SnMoO5 in P21 was studied in ML-r2SCAN, where its polaron binding energy Ep (holes) equals 274 meV.
Within ML-r2SCAN, Dy2V2Re2O15 in P4/nbm is found to have a polaron binding energy Ep (holes) of 370 meV.